A fitted model's guesses for possibly hypothetical materials (not simulated directly).

We ran ML-r²SCAN on TaMn<sub>4</sub>Pt (F-43m) and found that its D<sub>calc</sub> is 12 g/cm3.
We ran ML-r²SCAN on ScTa<sub>3</sub>PRuO<sub>2</sub> (P6<sub>3</sub>/mmc) and found that its D<sub>calc</sub> is 11 g/cm3.
When Tb3CrS6 (Pnnm) is calculated with ML-r²SCAN, the D<sub>calc</sub> is 6.0 g/cm3.
We ran ML-r²SCAN on Ca<sub>2</sub>RhAl<sub>3</sub> (P6<sub>3</sub>/mmc) and found that its D<sub>calc</sub> is 3.7 g/cm3.
We ran ML-r²SCAN on Tb<sub>5</sub>Ca<sub>41</sub> (I4/m) and found that its D<sub>calc</sub> is 2.1 g/cm3.
We ran ML-r2SCAN+rVV10 on Sn<sub>2</sub>Hg<sub>4</sub>As<sub>4</sub>Se<sub>15</sub> (C2/m) and found that its D<sub>calc</sub> is 6.3 g/cm3.
We ran ML-r²SCAN on TaNiRu (Cm) and found that its D<sub>calc</sub> is 14 g/cm3.
When Ba<sub>16</sub>Sc<sub>7</sub>TiW<sub>8</sub>O<sub>48</sub> (Fmm2) is calculated with ML-r2SCAN+U, the D<sub>calc</sub> is 7.3 g/cm3.
We ran ML-r²SCAN on Nb<sub>4</sub>Cr<sub>2</sub>C<sub>5</sub> (C2/m) and found that its D<sub>calc</sub> is 7.1 g/cm3.
We ran ML-r²SCAN on La<sub>2</sub>Zr<sub>4</sub>Al<sub>6</sub>V<sub>3</sub> (Amm2) and found that its D<sub>calc</sub> is 5.2 g/cm3.
When NaLi7TeSeO6 (P4/mmm) is calculated with ML-r2SCAN+rVV10, the D<sub>calc</sub> is 3.7 g/cm3.
We ran ML-r²SCAN on La<sub>8</sub>P<sub>3</sub>Ca<sub>3</sub>Se (R-3m) and found that its D<sub>calc</sub> is 4.3 g/cm3.
When Cr<sub>2</sub>GeO<sub>4</sub> (Pnma) is calculated with ML-r2SCAN+U+rVV10, the D<sub>calc</sub> is 4.9 g/cm3.
We ran ML-r²SCAN on VZnFe<sub>4</sub>Ni<sub>9</sub>Rh<sub>3</sub> (P-4m2) and found that its D<sub>calc</sub> is 9 g/cm3.
When Ba<sub>4</sub>ZrSeI<sub>7</sub> (R3m) is calculated with ML-r2SCAN+rVV10, the D<sub>calc</sub> is 4.8 g/cm3.
We ran ML-HSE06+D3 on AlNdO<sub>3</sub> (I-4) and found that its D<sub>calc</sub> is 6.9 g/cm3.